Estimated by a model fitted to DFT

compound; functional; remark; ideal work of separation [J/m²]
film of NbSi2 (10-10) on CaS (100); estimated r²SCAN+rVV10; this method failed a lab check: work of separation; 1.22
film of Zr3AlN (001) on SiS2 (110); estimated r²SCAN+rVV10; this method failed a lab check: work of separation; 1.81